# Output of a DFT surrogate (not simulated directly)

monoclinic In₃O₄Br [Cc]; ML-DFT-r2SCAN; C66 42.5 GPa
cubic Rb₂S [Fm3̄m]; ML-r2SCAN+rVV10; minimum lattice thermal conductivity 0.311 W/m-K
SrCuVTe3 [P21/m]; ML-r2SCAN+rVV10; density of states at the Fermi energy 0.490 per eV per atom
rhombohedral YPt₄AsAl₂ [R3̄m]; ML-DFT-r2SCAN; minimum plasma frequency 3.07 eV
rhombohedral Ag₃LiRb₂F₁₂ [R3̄]; ML-DFT-r2SCAN; mn* parallel to the (001) plane 17.3 m₀
monoclinic Zn₁₁Mg₁₀CaSr₃Ba₆ [C2/m]; ML-DFT-r2SCAN; average elastic wave velocity vm 2.01 km s⁻¹
Sr3InP3 [Cmce]; ML-r2SCAN+SOC; spin-splitting parameter α of the conduction band 0.0000 eV Å
hexagonal SrCo₄Te₄Pd [P6̄m2]; ML-r2SCAN+rVV10; logarithmic volume derivative of the magnetic moment 0.83